According to ML-r2SCAN, the trigonal CsInO8S2(10-10) surface (space group P-3) has a surface energy σ of 0.42 J m-2.
According to ML-r2SCAN, the orthorhombic NbTlZr2(0 0 1) surface (space group Cmcm) has a surface energy σ of 1.67 J m-2.
At the ML-r2SCAN level, the (11-20) surface of Nb6Ru7 (space group R-3m) shows a surface energy σ of 2.59 J m-2.
According to ML-r2SCAN, the (221) surface of Fe5RhIr6 (space group Cmmm) has a surface energy σ of 2.49 J m-2.
At the ML-PBEsol level, the (011) surface of Tl2Ti2O7 (space group Pnma) shows a surface energy σ of 0.85 J m-2.
According to ML-r2SCAN+rVV10, the orthorhombic CdPSbSr2(1 0 0) surface (space group Cmc2_1) has a surface energy σ of 0.88 J m-2.
According to ML-r2SCAN+rVV10, the rhombohedral Cs2Dy2S3Se(01-12) surface (space group R-3m) has a surface energy σ of 0.53 J m-2.
According to ML-r2SCAN, the cubic InSSc3(2 1 1) surface (space group Pm-3m) has a surface energy σ of 1.26 J m-2.